Neural-network predictions for known or invented materials:

LiCa4YMg2S8 (Pbca), yttrium antisite on the lithium site (YLi) by ML-hybrid DFT (HSE06) (remark: further charges may be stable) => transition level above valence band (0/-1) 3.6 eV
cubic ScPd3 (111)/β-Mg2V2O7 (001) interface by ML-r2SCAN+rVV10 (remark: this method failed a lab check) => work of separation 1.3 J/m²
KNaAsH (P3m1) by ML-hybrid DFT (HSE06) => predicted band gap 1.6 eV
non-crystalline MgSiYON (17.9 at.% Mg, 13.4 at.% Si, 13.4 at.% Y, 36.5 at.% O and 18.8 at.% N) by an ML model of a learned potential => density 3.8 g/cm³
RuN3F2 (P-1) by ML-DFT (r2SCAN) => electronic permittivity by r2SCAN 3.1
BaNiCrO4 (Imma) by ML-r2SCAN+U => bulk modulus 120 GPa
trigonal TiS2 (0001) contacted by C40 TaGe2 (0001) by ML-r2SCAN+rVV10 with HSE06 band edges (remark: this method failed a lab check) => electron barrier 0.2 eV
TiAgAl (Cmcm) by ML-DFT (r2SCAN) => plasma frequency 3.1 eV